Machine-learning estimates, not calculations

α-quartz SiO2, nearest-neighbor pair of a lithium interstitial and a cadmium atom occupying a silicon site by estimated HSE06 (remark: shallow levels aren't counted) -> energy of the 0/-1 transition above the valence band top 1.8 eV
polar orthorhombic HfO2, Al at a site normally held by Hf directly beside an extra Li atom between lattice sites by ML-estimated HSE06 (remark: shallow levels aren't counted) -> depth of the -1/-2 level below the CBM 0.2 eV
4H-SiC, one N atom in place of a host Si atom and one Zr atom in place of a host C atom on neighbouring sites by ML-HSE06 -> stabilization energy of the pair in N_Si(-1) + Zr_C(0) → N_Si–Zr_C(-1) 2.49 eV
Ge in Fd-3m, +2 state of the Te_Ge–V_Ge complex, diamond-cubic by surrogate r2SCAN -> diffusion barrier 1.25 eV
TiO2, Sn in interstitial configuration [0], anatase by ML-r2SCAN -> migration barrier 1.04 eV
h-BN in P63/mmc, C at a N site beside Ag replacing a B atom by ML-HSE06 -> neutral complex dissociation energy 1.8 eV
diamond, B on C's site next to Sr on C's site by surrogate HSE06 -> binding energy of the pair in charge state -1 1.34 eV
2H-MoS2 in P63/mmc, Sc atom occupying a Mo site beside a Re_Mo substitution by surrogate HSE06 -> binding energy (positive if they attract) (Fermi level at mid-gap) 0.93 eV
Si in Fd-3m, Ba on interstitial sites in the +2 charge state, diamond-cubic by ML-predicted HSE06 -> activation energy for migration 1.28 eV
wurtzite AlN, Fe on the Al site next to La replacing an Al atom by estimated HSE06 -> binding energy (positive if they attract) (Fe_Al(0) + La_Al(+1) → Fe_Al–La_Al(+1)) 0.49 eV
orthorhombic Si2N2O, V_N vacancy next to an extra, interstitial Na atom by ML-HSE06 (remark: shallow levels aren't counted) -> location of ε(+1/0) above the valence band edge 2.23 eV
α-Al2O3, S-on-O substitution next to the C-on-O substitution by ML-HSE06 -> binding energy of the neutral pair 1.26 eV
zinc-blende AlAs in F-43m, As vacancy beside a F_As substitution by ML-estimated HSE06 -> energy lowering upon pairing, F_As(+2) + v_As(+1) → F_As–v_As(+3) 0.02 eV
hexagonal La2O3, N on O's site next to interstitial Li by surrogate HSE06 (remark: shallow levels aren't counted) -> position of the +1/0 level above the VBM 2.02 eV
zinc-blende GaP, Re on Ga's site next to Si on P's site by ML-estimated HSE06 (remark: shallow levels aren't counted) -> ε(+1/0) above the valence band maximum 0.87 eV
Ru in P63/mmc, O_Ru with a neighbouring V_Ru, hcp by ML-predicted r2SCAN -> diffusion barrier 1.65 eV
zinc-blende InP in F-43m, nearest-neighbor pair of copper replacing an indium atom and substitutional calcium on the indium sublattice by surrogate HSE06 -> defect-pair binding energy for Ca_In(-1) + Cu_In(0) + h⁺ → Ca_In–Cu_In(0) 0.35 eV
m-ZrO2, Nb on Zr's site next to P on O's site by estimated HSE06 -> energy released by the reaction Nb_Zr(+1) + P_O(+3) → Nb_Zr–P_O(+4) -0.01 eV
GaSb in F-43m, 0 state of Si on interstitial sites, zinc-blende by ML-r2SCAN -> migration enthalpy 0.56 eV
β-Ga2O3, As on the Ga site paired with Fe at a Ga site by surrogate HSE06 (remark: shallow levels aren't counted) -> +3/+2 level relative to the VBM 0.08 eV
bixbyite Sc2O3, vacancy-mediated S_O (V_O partner), q = -2 by estimated HSE06 -> migration enthalpy 3.45 eV
argutite (GeO2), I on O's site next to Sn on Ge's site by ML-estimated HSE06 (remark: shallow levels aren't counted) -> +3/+2 level relative to the VBM 0.24 eV
bulk 2H-WSe2, first-neighbour pair formed by P occupying one Se site and the As_Se substitutional defect by surrogate HSE06 -> binding energy associated with As_Se(0) + P_Se(0) → As_Se–P_Se(0) 0.35 eV
rhombohedral LaAlO3, one Mg atom in place of a host Al atom in the first coordination shell of Mo at a site normally held by La by estimated HSE06 (remark: shallow levels aren't counted) -> 0/-1 thermodynamic level (from VBM) 3.6 eV